Li2Ta6In3Bi5O28 (Cmm2), (010) face, from the bulk band edges by ML-HSE -> electron affinity 3.1 eV
PNI2 (Cmc21), (310) surface, from the bulk band edges by ML-HSE -> electron affinity 3.3 eV
ordered Ga0.5Sc0.5N (I-42d), (101) face, from the bulk band edges by ML-HSE -> electron affinity 1.2 eV
C14H18N2O (P-1), (02-3) face, from the bulk band edges by ML-HSE -> electron affinity 1.8 eV
NiZn7O8 (P3m1), (21-30) face, from the bulk band edges by ML-HSE -> electron affinity 4.3 eV
Ca7NbGe2N9 (C2221), (310) surface, from the bulk band edges by ML-HSE -> electron affinity 0.6 eV
BiTlF6 (R-3), (01-12) face, from the bulk band edges by ML-HSE -> electron affinity 5.1 eV
IrSbTe (Pca21), (100) face, from the bulk band edges by ML-HSE -> electron affinity 4.2 eV
Sr2CaCu2HgO6 (P4/mmm), (103) surface, from the bulk band edges by ML-HSE -> electron affinity 3.1 eV
Sc2CCl2 (R-3m), (0001) surface, from the bulk band edges by ML-r²SCAN+rVV10 -> electron affinity 4.8 eV
ordered Zn0.5Cd0.5Te (Pmc21), (100) face, from the bulk band edges by ML-HSE -> electron affinity 3.8 eV
Eu3P2S8 (R-3c), (0001) face, from the bulk band edges by ML-r²SCAN+rVV10 -> electron affinity 4.2 eV
Ba2GeP2 (P21/c), (001) surface, from the bulk band edges by ML-r²SCAN+rVV10 -> electron affinity 2.4 eV
HgZn7(O2)8 (R-3), (01-12) surface, from the bulk band edges by ML-HSE -> electron affinity 3.0 eV
C4H6CdO8 (P-1), (001) face, from the bulk band edges by ML-HSE -> electron affinity 2.3 eV
Tl2AlCrO6 (P21/c), (11-3) surface, from the bulk band edges by ML-r²SCAN+U -> electron affinity 5.3 eV
yttrium aluminium garnet (Ia-3d), (100) face, from the bulk band edges by ML-r²SCAN -> electron affinity 1.8 eV
ordered Ga0.125Al0.875N (Cm), (021) face, from the bulk band edges by ML-HSE -> electron affinity 1.4 eV
Ca2MnTa2O8 (C2/c), (11-1) face, from the bulk band edges by ML-HSE -> electron affinity 0.8 eV
Sc2AlN3 (P-31m), (2-1-12) face, from the bulk band edges by ML-r²SCAN -> electron affinity 2.5 eV
Bi2Zr5O13 (P21/c), (100) face, from the bulk band edges by ML-HSE -> electron affinity 1.9 eV
La7YNb24O72 (P1), (110) face, from the bulk band edges by ML-r²SCAN -> electron affinity 3.8 eV
Ag2ZnSiSe2S2 (Fmm2), (010) face, from the bulk band edges by ML-r²SCAN -> electron affinity 4.5 eV
Ba6P2S3 (P-3m1), (0001) surface, from the bulk band edges by ML-HSE -> electron affinity 1.8 eV
zirconium orthogermanate (Cmmm), (010) face, from the bulk band edges by ML-r²SCAN -> electron affinity 5.3 eV
Cd7PbI16 (Pbam), (121) face, from the bulk band edges by ML-HSE -> electron affinity 3.8 eV
NbO(AsO4) (Pnma), (100) surface, from the bulk band edges by ML-HSE -> electron affinity 5.9 eV
AgAlCr4Se8 (F-43m), (100) surface, from the bulk band edges by ML-HSE -> electron affinity 4.7 eV
Sc2S3 (Fddd), (103) surface, from the bulk band edges by ML-r²SCAN -> electron affinity 4.4 eV
BaRuO2Se (Cmcm), (010) face, from the bulk band edges by ML-r²SCAN -> electron affinity 3.9 eV
CaBiO3 (P21/c), (001) face, from the bulk band edges by ML-r²SCAN -> electron affinity 3.4 eV
TiV2O4 (Fd-3m), (111) face, from the bulk band edges by ML-HSE -> electron affinity 1.4 eV